Estimated by a model fitted to DFT

formula	method	remark	work of separation (WoS) [J m-2]
TaN (100) (Fm-3m)/Ba5Sb4 (201) (Cmce) interface	ML-estimated r2SCAN+rVV10	this method failed a lab check: work of separation	0.99
P213 PdGa(100) on Pnma Sr3SiO(010)	ML-estimated r2SCAN+rVV10	this method failed a lab check: work of separation	1.58
Pm-3m TiRu(110) on Fm-3m ZrO2(110)	ML-estimated r2SCAN+rVV10	this method failed a lab check: work of separation	2.37
AlTi4N3 (0001) (P6_3/mmc)/Nb (111) (Im-3m) interface	ML-estimated r2SCAN+rVV10	-	4.01